These calculated values have been blurred a little, so none is exact.

For B incorporated on Ge or Si sites at the boundary between the Ge layer and the underlying Si(110) (1.59×10¹⁴ per cm²), approximate hybrid DFT (HSE06) gives the segregation energy (from the interior of Si) as -0.45 eV.
Density functional theory with approximate hybrid DFT (HSE06) puts the segregation energy (from the interior of Si) for an interstitial fluorine impurity at the film-substrate interface of Si<sub>0.5</sub>Ge<sub>0.5</sub> on Si(110) (1.19×10¹⁴ per cm²) (remark: the alloy is an ordered stand-in) at -0.1 eV.
The approximate DFT (r2SCAN) result for the segregation energy (from the interior of Si) of an interfacial P_Ge or P_Si defect in the Si<sub>0.5</sub>Ge<sub>0.5</sub>/Si(001) heterostructure (1.69×10¹⁴ per cm²) (remark: the alloy is an ordered stand-in) is 0.0 eV.
For an interfacial C_Ge or C_Si defect in the Si<sub>0.5</sub>Ge<sub>0.5</sub>/Si(110) heterostructure (1.19×10¹⁴ per cm²) (remark: the alloy is an ordered stand-in), the approximate DFT (r2SCAN) segregation energy (from the interior of Si) is about -0.14 eV.
This section concerns Bi substituting for As or P at the In<sub>0.5</sub>Ga<sub>0.5</sub>As/InP(001) interface (1.43×10¹⁴ per cm²), whose segregation energy (from the interior of InP) in approximate DFT (r2SCAN) is about -0.1 eV.
The segregation energy (from the interior of GaAs) for interfacial As-site Bi in the In<sub>0.25</sub>Ga<sub>0.75</sub>As/GaAs(001) heterostructure (0.78×10¹⁴ per cm²), according to approximate DFT (r2SCAN), is about -0.05 eV.
Property: segregation energy (from the interior of Ge); system: Pb in place of Ge or Si at the interface of Ge on Si0.25Ge0.75(001) (0.79×10¹⁴ per cm²) (remark: the alloy is an ordered stand-in); approximate DFT (r2SCAN) value: about -0.05 eV.
Estimated segregation energy (from the interior of Si0.75Ge0.25) for an interstitial fluorine impurity at the film-substrate interface of Si<sub>0.75</sub>Ge<sub>0.25</sub> on Si(001) (0.84×10¹⁴ per cm²) (remark: the alloy is an ordered stand-in) (approximate DFT (r2SCAN)): 0.04 eV.
The approximate DFT (r2SCAN) data give the segregation energy (from the interior of Al0.25Ga0.75N) for Si in place of Al or Ga at the interface of Al0.25Ga0.75N on GaN(0001) (0.95×10¹⁴ per cm²) as 0.0 eV.
In this work, the segregation energy (from the interior of Si) for an interfacial As_Ge or As_Si defect in the Si<sub>0.75</sub>Ge<sub>0.25</sub>/Si(001) heterostructure (1.69×10¹⁴ per cm²) (remark: the alloy is an ordered stand-in) at the approximate hybrid DFT (HSE06) level is -0.14 eV.
Method: approximate hybrid DFT (HSE06); property: segregation energy (from the interior of In0.5Ga0.5P); structure: Be replacing Al, Ga or In at the interface of In<sub>0.5</sub>Al<sub>0.5</sub>P grown on (001) In<sub>0.5</sub>Ga<sub>0.5</sub>P (1.55×10¹⁴ per cm²); value: 0.03 eV.
Entry for interstitial Cu at the AlN/GaN(0001) interface (2.85×10¹⁴ per cm²): approximate DFT (r2SCAN) segregation energy (from the interior of AlN) = -0.5 eV.
The approximate hybrid DFT (HSE06) result for the segregation energy (from the interior of Si) of substitutional Zn on the Si site at the GaP/Si(001) interface (1.69×10¹⁴ per cm²) is about -1.0 eV.
Within the approximate DFT (r2SCAN) approximation, the segregation energy (from the interior of Ge) for an interstitial bromine impurity at the film-substrate interface of Si<sub>0.5</sub>Ge<sub>0.5</sub> on Ge(001) (0.78×10¹⁴ per cm²) (remark: the alloy is an ordered stand-in) takes the value -0.19 eV.
With the approximate DFT (r2SCAN) functional, the segregation energy (from the interior of GaAs) for Be substituting for Al or Ga at the Al<sub>0.25</sub>Ga<sub>0.75</sub>As/GaAs(001) interface (1.56×10¹⁴ per cm²) works out to about 0.06 eV.
We report the approximate hybrid DFT (HSE06) segregation energy (from the interior of Si) for Tl in place of Ge or Si at the interface of Ge on Si(001) (1.69×10¹⁴ per cm²) as about -0.58 eV.
The entry for an interstitial chlorine impurity at the film-substrate interface of Si<sub>0.5</sub>Ge<sub>0.5</sub> on Ge(001) (0.78×10¹⁴ per cm²) (remark: the alloy is an ordered stand-in) records the approximate DFT (r2SCAN) segregation energy (from the interior of Ge) as -0.20 eV.
Here the segregation energy (from the interior of Ge) for substitutional In on the Ge site at the GaAs/Ge(001) interface (0.78×10¹⁴ per cm²) is given by approximate DFT (r2SCAN) as about -0.62 eV.
